Estimates, from a fitted model

Each compound, then its ML-estimated compressional wave velocity [mm/μs]
MoBiCuS 3.6
AuSi 3.9
Zr2Cu4As3 5.0
Dy2Mg3Ag9P7 (P-6) 4.4
BiAgLi₂I₄Cl₂ 2.5
Zn₀.₃₄Co₀.₆₆O 6.3